# Output of a DFT surrogate (not calculations)

[ML-r²SCAN] LiMgP (space group P-43m, #215), at 300 K: phononic part of the thermal conductivity = 7.2 W/m·K
[ML-r2SCAN+rVV10] K2Te5 (space group Cmcm, #63), at 300 K: phononic part of the thermal conductivity = 0.73 W/m·K
[ML-r2SCAN+U] BaBi3Fe3SnO12 (space group R3, #146), at 300 K: phononic part of the thermal conductivity = 2.10 W/m·K
[ML-r2SCAN+rVV10] Al4P3As (space group P-43m), at 300 K: phononic part of the thermal conductivity = 60 W/m·K
[ML-r2SCAN+rVV10] ordered Ba0.375Ca2.625Sb1.75P0.25 (space group P-3m1, #164), at 300 K: phononic part of the thermal conductivity = 1.25 W/m·K
[ML-r²SCAN] PrPO4 (space group I4_1/a, #88), at 300 K: phononic part of the thermal conductivity = 7.3 W/m·K
[ML-r2SCAN+U] VYIrO6 (space group P-31c, #163), at 300 K: phononic part of the thermal conductivity = 4.5 W/m·K
[ML-r²SCAN] Sn16H24Br7Cl (space group C2/m), at 300 K: phononic part of the thermal conductivity = 0.64 W/m·K
[ML-r²SCAN] ZnSe2 (space group Pa-3, #205), at 300 K: phononic part of the thermal conductivity = 1.36 W/m·K
[ML-r2SCAN+rVV10] Cu2HfRuS5 (space group C2, #5), at 300 K: phononic part of the thermal conductivity = 3.9 W/m·K
[ML-r2SCAN+rVV10] ordered LiMg0.5Zn0.5Sb (space group C2, #5), at 300 K: phononic part of the thermal conductivity = 1.94 W/m·K
[ML-r²SCAN] MgB4O7 (space group Pmn2_1, #31), at 300 K: phononic part of the thermal conductivity = 18.5 W/m·K
[ML-r2SCAN+rVV10] Tl4Sn5S12 (space group P-1), at 300 K: phononic part of the thermal conductivity = 0.45 W/m·K
[ML-r2SCAN+U] NdCs3Fe4O12 (space group Im-3, #204), at 300 K: phononic part of the thermal conductivity = 2.73 W/m·K
[ML-r2SCAN+U+rVV10] LiCuO2 (space group P-4m2, #115), at 300 K: phononic part of the thermal conductivity = 34.4 W/m·K
[ML-r2SCAN+rVV10] ScSnYS4 (space group P21), at 300 K: phononic part of the thermal conductivity = 1.28 W/m·K
[ML-r²SCAN] YBiV2O8 (space group I-4m2, #119), at 300 K: phononic part of the thermal conductivity = 3.34 W/m·K
[ML-r²SCAN] Ba2ScTaO6 (space group R3, #146), at 300 K: phononic part of the thermal conductivity = 4.5 W/m·K
[ML-r²SCAN] Ca2As2O7 (space group Fd-3m), at 300 K: phononic part of the thermal conductivity = 8.4 W/m·K
[ML-r2SCAN+rVV10] AlSiTe3 (space group R-3), at 300 K: phononic part of the thermal conductivity = 4.7 W/m·K
[ML-r2SCAN+rVV10] AlGaSi3Ag8Te2Se11 (space group P-1, #2), at 300 K: phononic part of the thermal conductivity = 0.37 W/m·K
[ML-r2SCAN+rVV10] Rb2TeO3 (space group Pnma, #62), at 300 K: phononic part of the thermal conductivity = 0.78 W/m·K
[ML-r²SCAN] Sm3CoGaTe7 (space group P6_3, #173), at 300 K: phononic part of the thermal conductivity = 0.75 W/m·K
[ML-r²SCAN] RaAuO2 (space group C2/m, #12), at 300 K: phononic part of the thermal conductivity = 3.27 W/m·K